Estimated by a model fitted to DFT

compound & method & remark & work of separation per unit area [J m-2] \\
\hline
Mg(10-11)/AlGaN2(100) [wurtzite (11-20)] stack & surrogate r²SCAN+rVV10 & this method failed a lab check: work of separation & 1.8 \\
HfRu(110)/RbHoS2(11-20) stack & surrogate r²SCAN+rVV10 & this method failed a lab check: work of separation & 1.5 \\